# Output of a DFT surrogate (not first-principles results)

crystal	space group	method	formation energy per atom [eV per atom]
Zn2In4Cr3Te12	Pmm2	ML-r²SCAN+rVV10	-0.41
Li2HgS2	C2/m	ML-DFT-r2SCAN	-0.96
Ca3Au8Sn3	C2/m	ML-DFT-r2SCAN	-0.53
Y2Co2Zn15	Pmm2	ML-DFT-r2SCAN	-0.21